Surrogate-model predictions

{"compound": "monoclinic ZrO2", "system": "Si_Zr-Zr_i complex", "method": "estimated HSE06", "binding energy (positive if they attract) (Si_Zr(0) + Zr_i(+4) → Si_Zr–Zr_i(+4)) [eV]": 1.6}